Machine-learning estimates, not calculations

Calculations on Se replacing an O atom beside a Lu_Hf substitution in monoclinic HfO2 (P21/c) with ML-estimated HSE06 yield a binding energy (positive if they attract) (Lu_Hf(-1) + Se_O(+4) → Lu_Hf–Se_O(+3)) of 1.29 eV.